Rough figures, taken from calculations and perturbed at random

Calculations on a missing O atom beside a C atom occupying an O site in HfO2 [Pca21] with approximate HSE06 yield a pair binding energy for a Fermi level at the conduction band's bottom of -0.07 eV.